# A fitted model's guesses for materials that may not exist

| crystal | symmetry | case | functional | remark | result |
|---|---|---|---|---|---|
| alpha-SrBr2(211) surface | - | - | ML-r²SCAN | - | E_vac − E_VBM 6.84 eV |
| Pm-3m TiTc(100) on Pm-3m BaSnO3(100) | - | - | ML-r2SCAN+rVV10 with HSE06 band edges | this method failed a lab check | n-type Schottky barrier -0.67 eV |
| Mn5CaPt4 | Cmmm, #65 | - | ML-r²SCAN | - | G 66 GPa |
| Ca2BeO3 | Cmc21, #36 | - | ML-r²SCAN | - | electron band mass 0.60 mₑ |
| amorphous SiO2/HfO2 gate stack with 75% Zr–25% Mo oxide dipole layer | - | - | ML-r²SCAN | a learned potential made the glass; this method failed a lab check; the HfO2 is largely crystalline | Vt shift -0.143 V |
| amorphous Se56Sb44 | - | - | ML-r2SCAN+D3 | a learned potential made the glass | per-atom formation energy -0.17 eV atom⁻¹ |
| Zr4Mg4As | P-3m1, #164 | - | ML-r2SCAN+D4 | - | G 33.0 GPa |
| Y0.5Bi0.5ScO3/Sr0.5Pb0.5Sn0.5Ti0.5O3 on a (001) SrTiO3 substrate | - | - | an ML model of a dielectric-dependent hybrid with spin–orbit coupling | this method failed a lab check | VBO (first layer − the second layer) 0.32 eV |
| Au (111)/Mg3P2O8 (011) | - | - | ML-r2SCAN+rVV10 with HSE06 band edges | this method failed a lab check | n-type Schottky barrier 3.47 eV |
| CaY2O4 | Pnma, #62 | - | ML-r²SCAN | - | ΔEf -3.64 eV atom⁻¹ |
| Sr2NiPd | R3m, #160 | - | ML-r²SCAN | - | incompressibility 28.0 GPa |
| SrAg2PdF6 | C2/m, #12 | - | ML-r²SCAN | - | estimated bandgap 1.68 eV |
| In4TiZn3 | P4/mmm, #123 | - | ML-r²SCAN | - | G 28.5 GPa |
| amorphous Al2O3-In2O3-CaO (molar ratio 59.3:17.7:23) | - | - | ML-r2SCAN+rVV10 | a learned potential made the glass | density ρ 3.90 g/cc |
| CoNi6Zn(101) surface | Fm-3m, #225 | - | ML-r²SCAN | - | work function 4.61 eV |
| BGaSiO5 | Pnma, #62 | - | ML-r²SCAN | - | estimated bandgap 5.09 eV |
| ZrN (100) contact to α-In2Se3 monolayer (octahedral In down) | - | - | ML-r2SCAN+rVV10 | - | work per unit area to rigidly separate the interface 2.04 J/m² |
| CsIrSbO6 | Imma, #74 | - | ML-r²SCAN | - | electron band mass 1.16 mₑ |
| CaVMnP2(116) surface | I-4m2, #119 | - | ML-r2SCAN+rVV10 | - | specific surface energy 1.22 J/m² |
| TiAl2 contact to 3C-SiC (110) | - | - | ML-r²SCAN | - | areal energy density of the interface 2.22 J/m² |
| Mg3U3Br8Cl4O6 | C2/m, #12 | - | ML-r2SCAN+rVV10 | - | electron band mass 25.9 mₑ |
| Ag (001) on a LiNbO3 (11−20) substrate | - | - | ML-r2SCAN+rVV10 | this method failed a lab check | interfacial cleavage energy 0.65 J/m² |
| NaBa16Cu15O24 | Cm | - | an ML model of an optimally tuned hybrid with spin-orbit coupling | - | estimated bandgap 3.80 eV |
| Mo | Im-3m, #229 | dilute limit of Pd doping | ML-r²SCAN | - | solution energy relative to the elemental solute 0.95 eV |